A fitted model's guesses for real and hypothetical materials (not simulated directly):

1. amorphous Mo75La25 (at.%): ML-r2SCAN (remark: a learned potential made the glass; the modulus is about 15% above a fully relaxed glass's) Young's modulus E 68 GPa
2. amorphous Hf75P25 oxide: ML-r²SCAN+rVV10 (remark: a learned potential made the glass) Young's modulus E 110 GPa
3. amorphous Sb14Te14Se32S40 (at.%): ML-r²SCAN+rVV10 (remark: a learned potential made the glass) Young's modulus E 15 GPa
4. amorphous (ZrO2)0.718(Nb2O5)0.282: ML-r²SCAN+rVV10 (remark: a learned potential made the glass) Young's modulus E 109 GPa
5. amorphous Sb55W31Se14: ML-r²SCAN+rVV10 (remark: a learned potential made the glass) Young's modulus E 54 GPa
6. amorphous (Al2O3)0.757(Sc2O3)0.112(HfO2)0.131: ML-r²SCAN+rVV10 (remark: a learned potential made the glass) Young's modulus E 155 GPa
7. amorphous Ti72Zr28 oxide: ML-r²SCAN+rVV10 (remark: a learned potential made the glass) Young's modulus E 129 GPa
8. a-Hf-Al-Zr-La-O-N (cation ratio Hf:Al:Zr:La = 34:28:22:16, N/(N+O) = 0.09): ML-r²SCAN+rVV10 (remark: a learned potential made the glass) Young's modulus E 130 GPa
9. amorphous (BaO)0.443(GeO2)0.42(In2O3)0.08(Ga2O3)0.057: ML-r²SCAN+rVV10 (remark: a learned potential made the glass) Young's modulus E 55 GPa
10. amorphous Ti7Sb5Se65S23 (at.%): ML-r²SCAN+rVV10 (remark: a learned potential made the glass) Young's modulus E 14 GPa
11. amorphous Sb77In12Zn7Hf4 oxide: ML-r²SCAN+rVV10 (remark: a learned potential made the glass) Young's modulus E 92 GPa
12. amorphous (ZnO)0.601(In2O3)0.217(Al2O3)0.182: ML-r²SCAN+rVV10 (remark: a learned potential made the glass) Young's modulus E 105 GPa
13. amorphous Ta15Ge85: ML-r²SCAN+rVV10 (remark: a learned potential made the glass) Young's modulus E 82 GPa
14. amorphous Hf0.43Si0.4La0.17O0.766N0.766: ML-r²SCAN+rVV10 (remark: a learned potential made the glass) Young's modulus E 132 GPa
15. amorphous (Nb2O5)0.81(Ga2O3)0.19: ML-r²SCAN+rVV10 (remark: a learned potential made the glass) Young's modulus E 67 GPa
16. amorphous Hf45Y36Ta19 oxide: ML-r²SCAN+rVV10 (remark: a learned potential made the glass) Young's modulus E 127 GPa
17. amorphous Ge45As15Sb6Te34 (at.%): ML-r²SCAN+rVV10 (remark: a learned potential made the glass) Young's modulus E 34 GPa
18. amorphous Zr61Ta22Ti17 (at.%): ML-r2SCAN (remark: a learned potential made the glass; the modulus is about 15% above a fully relaxed glass's) Young's modulus E 73 GPa
19. amorphous (In2O3)0.529(WO3)0.347(Al2O3)0.124: ML-r²SCAN+rVV10 (remark: a learned potential made the glass) Young's modulus E 93 GPa
20. amorphous (ZnO)0.693(Nb2O5)0.157(Ta2O5)0.15: ML-r²SCAN+rVV10 (remark: a learned potential made the glass) Young's modulus E 86 GPa
21. amorphous (Al2O3)0.562(HfO2)0.297(TiO2)0.141: ML-r²SCAN+rVV10 (remark: a learned potential made the glass) Young's modulus E 156 GPa
22. amorphous Fe51Co17Si18B14 (at.%): ML-r2SCAN (remark: a learned potential made the glass; the modulus is about 15% above a fully relaxed glass's) Young's modulus E 175 GPa
23. amorphous (ZrO2)0.6(SiO2)0.32(TiO2)0.08: ML-r²SCAN+rVV10 (remark: a learned potential made the glass) Young's modulus E 107 GPa
24. amorphous (P2O5)0.255(HfO2)0.331(SiO2)0.29(B2O3)0.124: ML-r²SCAN+rVV10 (remark: a learned potential made the glass) Young's modulus E 61 GPa